These notes report only estimates from a machine-learned model of what the named methods would give, not calculations or measurements. Some random noise has been added.

The predicted defect-defect binding energy for a pair of adjacent defects in 4H-SiC comprising the Hf-on-Si substitution and an interstitial Ru atom (remark: all defects neutral), using estimated HSE06, is about 0.78 eV.
We consider wurtzite BeO with one F atom in an interstitial position sitting right next to substitutional Fe on the Be site, for which the estimated HSE06 pair binding energy (energy of the isolated neutral defects minus that of the neutral pair) is 7.8 eV.
Going by estimated HSE06, the defect-pair binding energy for Si on the Zr sublattice as a nearest neighbour of Cu on the Hf sublattice in Hf0.5Zr0.5O2 in hafnia's polar orthorhombic form, with Hf and Zr in alternate (001) planes (remark: all defects neutral) should be about 1.0 eV.
The estimated HSE06 functional places the pair binding strength (energy by which the neutral pair lies below its separate neutral constituents) for the Ag_i defect in the first coordination shell of the S interstitial in In2O3 (Ia-3) at 0.5 eV.
For reference, the estimated HSE06 pair binding energy (neutral charge states, negative if unbound) for La occupying one Al site and the Sb-on-Al substitution side by side in Al2O3 (C2/m) is 0.5 eV.
The estimated HSE06 result for the binding energy (separated minus paired, all defects neutral) of Ru substituting for Ga and the Te-on-N substitution side by side in wurtzite GaN is 1.9 eV.
For the neutral-pair binding energy (positive when the pair is more stable than its separate neutral parts) for the V_O defect directly beside the Pt_Zr substitutional defect in HfZrO4, the estimated HSE06 value is 4.4 eV.
What does estimated HSE06 give for the binding energy of the nearest-neighbour pair of the Pt interstitial and an interstitial Ta atom in La2O3 (remark: all defects neutral)? about 1.8 eV.
Note on an interstitial Ag atom as a nearest neighbour of the S-on-O substitution in ZnO (P63mc): binding energy (energy released when two neutral defects form a neutral pair) with estimated HSE06 is 0.0 eV.
For a system consisting of a complex of one Cu atom in an interstitial position and an interstitial Cu atom at nearest-neighbour separation in BeO (P63mc) (remark: all defects neutral), the estimated HSE06 defect-defect binding energy is 1.1 eV.
The estimated HSE06 functional places the defect-pair binding energy for Fe at a site normally held by Hf in the first coordination shell of an extra Au atom between lattice sites in monoclinic HfO2 (remark: all defects neutral) at about 2.74 eV.
Modelling the nearest-neighbour configuration of Bi at a site normally held by Sn and Re occupying one Sn site in rutile SnO2 with estimated HSE06, one finds that the pair binding strength (energy by which the neutral pair lies below its separate neutral constituents) is 2.7 eV.
If estimated HSE06 is used for the 1NN complex of the Cu_Zn substitutional defect with an extra Cu atom between lattice sites in zinc-blende ZnTe (remark: all defects neutral), the resulting pair binding energy is 2.27 eV.
Property: pair binding energy (energy of the isolated neutral defects minus that of the neutral pair); system: the H-on-O substitution paired with the V_O defect at nearest-neighbour distance in Hf0.5Zr0.5O2 in hafnia's polar orthorhombic form, with Hf and Zr in alternate (001) planes; estimated HSE06 value: 2.1 eV.
Estimated HSE06 pair dissociation energy (energy needed to split the neutral pair into isolated neutral defects) for the Ta_i defect and Fe occupying one Hf site in adjacent positions in the HfO2 (Pca21) lattice: about 8.8 eV.
The pair binding strength (energy by which the neutral pair lies below its separate neutral constituents) obtained with estimated HSE06 for ZrSiO4 containing Br at a site normally held by O and an extra N atom between lattice sites as nearest neighbours is about 3.67 eV.
